Estimates for ideal, clean interfaces

According to estimated r2SCAN+rVV10, tetragonal Nb₅Si₃(100)/cubic YAg(110) has a W_sep of 2.77 J/m^2.
At the estimated r2SCAN+rVV10 level, tetragonal Sn(110)/tetragonal Co₂B(110) shows a W_sep of 3.63 J/m^2.
According to estimated r2SCAN+rVV10, I4/mmm In(110) on Im-3m Cs(100) has a W_sep of 0.92 J/m^2.
At the estimated r2SCAN+rVV10 level, P42/mnm MoO2(100) on Ima2 Ca2Al2O5(110) (remark: this method failed a lab check: work of separation) shows a W_sep of 1.22 J/m^2.
According to estimated r2SCAN+rVV10, Hf(0001) in contact with TiAl-terminated antiperovskite-type Ti₃AlC(001) (remark: this method has passed no lab check, and failed one on pairs that react) has a W_sep of 3.46 J/m^2.
At the estimated r2SCAN+rVV10 level, monoclinic TiO(201̄)/cubic Yb(111) shows a W_sep of 1.43 J/m^2.
According to estimated r2SCAN+rVV10, cubic Pb(100)/cubic Rh(100) has a W_sep of 2.87 J/m^2.
At the estimated r2SCAN+rVV10 level, tetragonal Hf₃Te₂(001)/hexagonal Sc₂O₂S(0001) (remark: this method failed a lab check: work of separation) shows a W_sep of 0.29 J/m^2.